# Properties predicted by machine learning (not calculations)

an ML model of the study of a defect (r2SCAN, against HSE06's band edges) run on In3AlO6 (space group R-3), interstitial Na atom (remark: further charges may be stable) finished: defect formation energy at mid-gap under the most favorable growth conditions = 1.2 eV
ML-r2SCAN+D3 run on amorphous silicon-arsenic-tellurium-selenium (5 at.% Si, 11 at.% As, 76 at.% Te and 8 at.% Se) (remark: a learned potential made the glass) finished: predicted E_gap (excl. tail states) = 1.0 eV